Estimates for ideal, clean interfaces

Crystal	Method	Remark	Result
P63/m Nb3Se4(11-20) on I4/m Nb4N5(100)	estimated r2SCAN+rVV10	-	work per unit area to separate the interface into two free surfaces 1.21 J m⁻²
P6/mmm YSi2(10-10) on P42/mnm SnO2(101)	estimated r2SCAN+rVV10	this method failed a lab check: work of separation	work per unit area to separate the interface into two free surfaces 2.21 J m⁻²
Pm-3m ThRh3(111) on P-3m1 HfS2(0001)	estimated r2SCAN+rVV10	this method failed a lab check: work of separation	work per unit area to separate the interface into two free surfaces 1.34 J m⁻²
cubic VRh3(110)/cubic TaN(100) stack	estimated r2SCAN+rVV10	-	work per unit area to separate the interface into two free surfaces 3.46 J m⁻²
hexagonal Hf5Si3(10-11)/TaN(10-11) [P-62m] stack	estimated r2SCAN+rVV10	-	work per unit area to separate the interface into two free surfaces 3.29 J m⁻²
cubic Sr3SnO(100)/tetragonal HfSiS(001) stack	estimated r2SCAN+rVV10	-	work per unit area to separate the interface into two free surfaces 1.32 J m⁻²
cubic GaN(100)/cubic LuN(100) stack	estimated r2SCAN+rVV10	-	work per unit area to separate the interface into two free surfaces 2.46 J m⁻²
orthorhombic CoGe2(110)/tetragonal Sn(110) stack	estimated r2SCAN+rVV10	-	work per unit area to separate the interface into two free surfaces 2.06 J m⁻²
P63/mmc NiSb(10-11) on Fm-3m Li2O(111)	estimated r2SCAN+rVV10	this method failed a lab check: work of separation	work per unit area to separate the interface into two free surfaces 0.91 J m⁻²
wurtzite-type AlN(11−20)/Nb(110) interface	estimated r2SCAN+rVV10	this method failed its lab check	reversible work per unit area to separate the interface into two free surfaces 2.56 J m⁻²
hexagonal Hf3Al3C5(0001)/cubic RbAu(110) stack	estimated r2SCAN+rVV10	this method failed a lab check: work of separation	work per unit area to separate the interface into two free surfaces 1.52 J m⁻²
Pm-3m YbHg(110) on F-43m HoNiSb(110)	estimated r2SCAN+rVV10	this method failed a lab check: work of separation	work per unit area to separate the interface into two free surfaces 1.89 J m⁻²
P63/mmc Ru2B3(10-12) on Pmc21 ScAlN2(010) [wurtzite (10-10)]	estimated r2SCAN+rVV10	this method failed a lab check: work of separation	work per unit area to separate the interface into two free surfaces 3.14 J m⁻²
cubic PtIn2(111)/cubic Rh(111) stack	estimated r2SCAN+rVV10	-	work per unit area to separate the interface into two free surfaces 2.96 J m⁻²
orthorhombic HfSi(001)/orthorhombic TiGe2(111) stack	estimated r2SCAN+rVV10	-	work per unit area to separate the interface into two free surfaces 2.21 J m⁻²
Pm-3m Cu3Au(111) on Pm-3m TlCl(110)	estimated r2SCAN+rVV10	this method failed a lab check: work of separation	work per unit area to separate the interface into two free surfaces 0.8 J m⁻²